According to ML-r2SCAN+rVV10 shifted to the HSE06 gap, Sn4H16CoN11O3 (C2/c) has a refractive index at 589 nm of 1.92.
At the ML-r2SCAN+U shifted to the HSE06 gap level, Cr3(P2O7)2 (P-1) shows a refractive index at 589 nm of 1.74.
At the ML-r2SCAN shifted to the HSE06 gap level, BaNaSrH2N (Pnma) shows a refractive index at 589 nm of 2.38.
According to ML-r2SCAN+U shifted to the HSE06 gap, Zn2FeWO6 (P1) has a refractive index at 589 nm of 2.44.